Estimates for ideal, clean interfaces

* Pm-3m Ba3SnO(100) on I4/mmm MoSi2(110): ML-predicted r2SCAN+rVV10 W_sep 1.72 J/m²
* zinc blende-structured BN(110)–V(110) interface: ML-predicted r2SCAN+rVV10 (remark: this method failed its lab check) W_sep 3.52 J/m²
* GaP(110) covered by Cu(100): ML-predicted r2SCAN+rVV10 (remark: this method failed a lab check: work of separation) W_sep 1.82 J/m²
* RuSi(110) covered by Nb3S4(10-10): ML-predicted r2SCAN+rVV10 (remark: this method failed a lab check: work of separation) W_sep 1.97 J/m²
* P4/mmm CoPt(100) on Pm-3m Sr3BiN(110): ML-predicted r2SCAN+rVV10 (remark: this method failed a lab check: work of separation) W_sep 1.58 J/m²
* NbSi2(0001)–Pb(001) interface: ML-predicted r2SCAN+rVV10 (remark: this method has passed no lab check, and failed one on pairs that react) W_sep 1.59 J/m²
* B6As(10-11) covered by V3B4(001): ML-predicted r2SCAN+rVV10 (remark: this method failed a lab check: work of separation) W_sep 3.13 J/m²
* Hf2N2S(0001) covered by Bi(0001): ML-predicted r2SCAN+rVV10 (remark: this method failed a lab check: work of separation) W_sep 0.42 J/m²
* Hf3Te2(001) covered by Co2FeAl(110): ML-predicted r2SCAN+rVV10 W_sep 0.86 J/m²
* P-6m2 WN(0001) on Fm-3m ZrO2(110): ML-predicted r2SCAN+rVV10 (remark: this method failed a lab check: work of separation) W_sep 2.42 J/m²
* Pm-3m NdHg(110) on Im-3m W(110): ML-predicted r2SCAN+rVV10 W_sep 2.99 J/m²
* MgCu2(111) covered by Pd4S(100): ML-predicted r2SCAN+rVV10 W_sep 3.82 J/m²
* CaZn2As2(0001) covered by SnSe(100) (Pnma): ML-predicted r2SCAN+rVV10 W_sep 0.52 J/m²
* V-terminated V2AlC(0001)–La(111) interface: ML-predicted r2SCAN+rVV10 (remark: this method has passed no lab check, and failed one on pairs that react) W_sep 2.99 J/m²
* Fm-3m Au(100) on P21212 As2SO6(001): ML-predicted r2SCAN+rVV10 (remark: this method failed a lab check: work of separation) W_sep 0.38 J/m²
* YBO3(100) covered by cubic C(111): ML-predicted r2SCAN+rVV10 W_sep 1.1 J/m²
* SmRh(100) covered by Fe3Al(100): ML-predicted r2SCAN+rVV10 W_sep 4.25 J/m²
* I4/mmm Gd2BiO2(001) on Cmcm NiB(110): ML-predicted r2SCAN+rVV10 W_sep 2.98 J/m²
* rock salt-structured TaN(110)–Nb(110) interface: ML-predicted r2SCAN+rVV10 (remark: this method has passed no lab check, and failed one on pairs that react) W_sep 4.24 J/m²
* MgAl2C2(0001) covered by CuScO2(10-10): ML-predicted r2SCAN+rVV10 W_sep 1.24 J/m²
* Cmcm HfSi2(001) on R-3m GaGeTe(0001): ML-predicted r2SCAN+rVV10 (remark: this method failed a lab check: work of separation) W_sep 0.4 J/m²
* AgGaS2(101) covered by Pt2Si(100): ML-predicted r2SCAN+rVV10 (remark: this method failed a lab check: work of separation) W_sep 1.33 J/m²
* Ta2Ni(211) covered by Sc5Ge3(0001): ML-predicted r2SCAN+rVV10 W_sep 3.54 J/m²
* NbB(111)–W(110) interface: ML-predicted r2SCAN+rVV10 (remark: this method has passed no lab check, and failed one on pairs that react) W_sep 5.25 J/m²